Machine-learning estimates, not calculations

wurtzite GaN, As_Ga-N_i complex by ML-predicted HSE06 → pair binding energy for a Fermi level at the valence band's top -1.51 eV
MgO in Fm-3m, Y on the Mg sublattice next to the Ti_Mg substitutional defect by ML-estimated HSE06 → binding energy (Fermi level at the valence band's top) -0.81 eV
polar orthorhombic HfO2, vacancy left by a missing O atom and substitutional Se on the O site on neighbouring sites by ML-predicted HSE06 → binding energy for E_F pinned at the host's own trapped hole's level -1.42 eV
wurtzite AlN, Mg_Al-N_i pair by ML-HSE06 → fixed-charge binding energy for Mg_Al(-1) + N_i(-3) → Mg_Al–N_i(-4) -1.18 eV
alpha-Al2O3 in R-3c, Mg_Al substitutional defect next to the F_i defect by ML-estimated HSE06 → complex binding energy, Mg_Al(-1) + F_i(0) → Mg_Al–F_i(-1) 0.5 eV
α-quartz SiO2 in P3221, first-neighbour pair formed by As occupying one Si site and Li at an interstitial site by estimated HSE06 → charge-neutral pair binding energy 4.89 eV
4H-SiC, nearest-neighbor pair of interstitial Li and interstitial F by surrogate HSE06 → equilibrium binding energy at mid-gap 1.09 eV
HfZrO4 in Pc, V_Hf-Mn_i complex, an ordered alloy by ML-predicted HSE06 → binding energy of the pair in charge state +3 4.46 eV
m-ZrO2, S on the O site next to a H atom at an interstitial site by ML-predicted HSE06 → pair binding energy at total charge +3 0 eV
diamond-cubic Ge in Fd-3m, Cu_i defect as a nearest neighbour of a single S atom replacing Ge by ML-estimated HSE06 → charge-neutral pair binding energy 0.79 eV
bixbyite Sc2O3, S_O-Si_O pair by estimated HSE06 → neutral complex dissociation energy 1.13 eV
beta-Ga2O3 in C2/m, Nb at a Ga site next to Zn on the Ga site by surrogate HSE06 → neutral-state association energy 3.2 eV
crystalline InGaZnO4, with Ga and Zn ordered in rows, substitutional Ba on the Zn site with As at a site normally held by Ga as its nearest neighbour by ML-predicted HSE06 → energy gain upon As_Ga(+2) + Ba_Zn(0) → As_Ga–Ba_Zn(+2) 0.22 eV
C-type Y2O3, Cl in place of one O atom beside a Ca atom occupying an Y site by ML-HSE06 → binding energy (positive if they attract) (Ca_Y(-1) + Cl_O(0) → Ca_Y–Cl_O(-1)) 0.45 eV
zinc-blende GaP, Cl on P's site next to Nb on Ga's site by ML-estimated HSE06 → binding energy (positive if they attract) (Cl_P(0) + Nb_Ga(0) → Cl_P–Nb_Ga(0)) 0.86 eV
diamond cubic Si in Fd-3m, Mn_i-Ni_i complex by ML-predicted HSE06 → reaction energy gain for Mn_i(+1) + Ni_i(0) → Mn_i–Ni_i(+1) 0.32 eV
hafnon (HfSiO4), beryllium on the silicon site next to tin on the hafnium site by estimated HSE06 → binding energy with the Fermi level at mid-gap 0.24 eV
zinc-blende GaSb, complex of arsenic at a gallium site and substitutional oxygen on the antimony sublattice by ML-estimated HSE06 → pair binding energy (As_Ga(0) + O_Sb(-1) → As_Ga–O_Sb(-1)) 0.97 eV
tetragonal SrTiO3, silicon substituting for titanium paired with the oxygen vacancy by surrogate HSE06 → binding energy for E_F pinned at the host's own trapped hole's level 0.08 eV
zinc-blende GaAs, complex of aluminum substituting for gallium and a sodium atom occupying a gallium site by ML-HSE06 → binding energy of the neutral pair 0.09 eV
cubic BN, Cd_B-O_N pair by ML-predicted HSE06 → energy released by the reaction Cd_B(-1) + O_N(-1) → Cd_B–O_N(-2) 1.62 eV
C in Fd-3m, 1NN complex of P occupying one C site with interstitial N by surrogate HSE06 → binding energy (positive if they attract) (P_C(+1) + N_i(-1) → P_C–N_i(0)) 1.84 eV
rutile GeO2, vacancy of Ge next to a vacancy of Ge by ML-HSE06 → pair binding energy at total charge -6 -0.9 eV
sphalerite ZnSe, Zn vacancy and the Be_Zn substitutional defect side by side by ML-predicted HSE06 → equilibrium binding energy at the valence band's top 0.17 eV